Estimates, from a fitted model

# ML-estimated band gap [eV]; ML-estimated formation enthalpy [eV/atom]; ML-estimated static dielectric constant; ML-estimated total thermal conductivity [W/m·K]
Ho0.08Lu0.92CoO3: 1.4, -2.61, 17, 3.7
Cs0.99Rb0.01Tl0.84Cl3: 2.5, -1.53, 10, 0.50
GeMgSe4Zn: 2.3, -0.81, 10, 1.7
Rb0.8K1.2AgPS4: 2.8, -0.88, 8, 0.51
AgDy5S8: 2.3, -2.06, 16, 1.5
MnO0.95S0.05: 3.7, -1.97, 20, 5.3
FePt2LiO6: 1.6, -1.18, 14, 6.5
AgLiMoO4: 3.3, -1.74, 8, 1.2
ZnSbS: 1.1, -0.46, 17, 2.7
KMn0.9Fe0.1F3: 5.9, -2.99, 8, 2.6
barium nitride: 0.8, -0.67, 35, 1.1
Ag1.001Ga4.376Al0.01S8.613: 2.8, -0.81, 9, 1.6
RbMn0.6Ba0.4I3: 3.4, -1.49, 7.7, 0.45
P10Au5.25Ti1.75I: 0.62, -0.32, 19, 1.6
Ga2Ag2GeSe6 (space group Cc): 1.9, -0.49, 11, 0.53
Al0.94Ga0.06As0.56P0.44: 2.2, -0.66, 10, 17